# Machine-learning estimates for real and hypothetical materials (not calculations)

ML-PBEsol run on Pd₁₃Al₂ (space group C2/m), (201) facet finished: WF = 5.12 eV
ML-r2SCAN run on amorphous Bi₄₀Te₃₁Se₂₉ (remark: a learned potential made the glass) finished: dielectric constant κ (static) = 33.9
ML-r2SCAN run on Ca₃Mo₃P₂C₈ (space group R3m), (10-14) facet finished: WF = 3.37 eV
ML-r2SCAN with HSE06 band edges run on ScVO₄ (space group Cmcm), Cl-on-O substitution (Cl_O), in the growth environment that most promotes this defect (remark: further charges may be stable) finished: formation energy (E_F = E_g/2) = 0.57 eV